# Machine-learning estimates

When Na2HPO3 (disodium phosphonate) (space group P2_1/c, No. 14) is calculated with ML-r²SCAN, the heat of formation is -1.96 eV atom⁻¹. We ran ML-r2SCAN and r2SCAN+rVV10 on Ca9Cl9PSb2 (space group R3, No. 146) and found that its optical dielectric constant is 4.27.